Machine-learning estimates, not calculations

## HfO2 [Pca21], O monovacancy adjacent to Be at a site normally held by Hf
ML-predicted HSE06 results
binding energy with pair and constituents neutral: 7.03 eV